amorphous In0.29Ge0.31Se0.4 was studied in ML-r2SCAN with HSE06's shift (remark: a learned potential made the glass; this method failed a lab check), where its predicted Tauc optical gap equals 0.4 eV. Within ML-r2SCAN with HSE06's shift, amorphous Ge0.54Zr0.46O2 (remark: a learned potential made the glass; this method failed a lab check) is found to have a predicted Tauc optical gap of 5.1 eV. amorphous Ru51Li26Si23 oxide was studied in ML-r2SCAN with HSE06's shift (remark: a learned potential made the glass; this method failed a lab check), where its predicted Tauc optical gap equals 3.7 eV. Within ML-r2SCAN with HSE06's shift, amorphous Hf0.78Ta0.14Si0.08O2.07 (remark: a learned potential made the glass; this method failed a lab check) is found to have a predicted Tauc optical gap of 5.1 eV.